crystal & theory & γ$_{int}$ [J m⁻²] \\
\hline
ZrSi$_{2}$–CdSe(10$\bar{1}$0) interface & ML-r²SCAN & -0.3 \\
V$_{4}$As$_{3}$–ZnO(0001) interface & ML-r²SCAN & 0.5 \\
ScPd$_{2}$Ga–AlN(000$\bar{1}$) interface & ML-r²SCAN & 1.4 \\
CrSi–AlGaN$_{2}$(0001) interface & ML-r²SCAN & 1.9 \\